Surrogate-model predictions

At the ML-predicted r2SCAN+rVV10 level, the Fe(110)–LaOBr(001) (matlockite structure) interface (remark: this method failed a lab check: a work of adhesion's change between two substrates) shows an ideal work of separation of 0.65 J m⁻².